At the ML-r2SCAN level, Tb<sub>2</sub>Ga<sub>2</sub>Al<sub>2</sub>O<sub>9</sub> [P-1] (for T = 300 K) shows a phonon thermal diffusivity D<sub>ph</sub> of 2.04 mm²/s. According to ML-r²SCAN+rVV10, Ca2MnSe3 [Pnma] (at 300 K) has a phonon thermal diffusivity D<sub>ph</sub> of 0.95 mm²/s. According to ML-r²SCAN+rVV10, MgZn<sub>12</sub>Hg<sub>3</sub>Se<sub>16</sub> [P2] (for T = 300 K) has a phonon thermal diffusivity D<sub>ph</sub> of 1.18 mm²/s. According to ML-r2SCAN, ZnGa<sub>2</sub>SiN<sub>4</sub> [I-42m] (for T = 300 K) has a phonon thermal diffusivity D<sub>ph</sub> of 31.7 mm²/s. At the ML-r²SCAN+rVV10 level, Cs<sub>2</sub>AsTe<sub>3</sub> [P2<sub>1</sub>/c] (for T = 300 K) shows a phonon thermal diffusivity D<sub>ph</sub> of 0.280 mm²/s. At the ML-r2SCAN level, Ac<sub>2</sub>Ge<sub>2</sub>O<sub>7</sub> [P-1] (for T = 300 K) shows a phonon thermal diffusivity D<sub>ph</sub> of 0.80 mm²/s. According to ML-r2SCAN, Th<sub>2</sub>P<sub>2</sub>Se [P-3m1] (for T = 300 K) has a phonon thermal diffusivity D<sub>ph</sub> of 6.7 mm²/s. At the ML-r2SCAN level, Na2PdV2O7 [C2/c] (at 300 K) shows a phonon thermal diffusivity D<sub>ph</sub> of 0.89 mm²/s. According to ML-r2SCAN, Mg<sub>4</sub>P<sub>6</sub>N<sub>12</sub>Se [I-43m] (for T = 300 K) has a phonon thermal diffusivity D<sub>ph</sub> of 14.3 mm²/s. At the ML-r²SCAN+rVV10 level, Al<sub>16</sub>Tl<sub>3</sub>InSb<sub>15</sub>As<sub>5</sub> [C2/c] (for T = 300 K) shows a phonon thermal diffusivity D<sub>ph</sub> of 1.58 mm²/s. According to ML-r2SCAN, M-neodymium niobate (for T = 300 K) has a phonon thermal diffusivity D<sub>ph</sub> of 1.51 mm²/s. According to ML-r2SCAN, Ba<sub>2</sub>InGaO<sub>5</sub> [Imma] (for T = 300 K) has a phonon thermal diffusivity D<sub>ph</sub> of 0.87 mm²/s. At the ML-r2SCAN level, Ba<sub>3</sub>NaOs<sub>2</sub>N<sub>9</sub> [P6<sub>3</sub>/mmc] (for T = 300 K) shows a phonon thermal diffusivity D<sub>ph</sub> of 0.80 mm²/s. According to ML-r²SCAN+rVV10, AlGaPN [P3<sub>2</sub>] (for T = 300 K) has a phonon thermal diffusivity D<sub>ph</sub> of 26.9 mm²/s. At the ML-r2SCAN level, Na<sub>4</sub>GeNb<sub>2</sub>TeO<sub>12</sub> [C2] (for T = 300 K) shows a phonon thermal diffusivity D<sub>ph</sub> of 0.87 mm²/s. According to ML-r2SCAN, C<sub>4</sub>H<sub>5</sub>GdN<sub>2</sub>O<sub>7</sub>S [P2<sub>1</sub>/c] (for T = 300 K) has a phonon thermal diffusivity D<sub>ph</sub> of 0.69 mm²/s.